Formula & Symmetry & Method & Largest atomic moment [μB] \\
\hline
IrSnSe3 & R-3m & ML-r²SCAN+rVV10 & 0.164 \\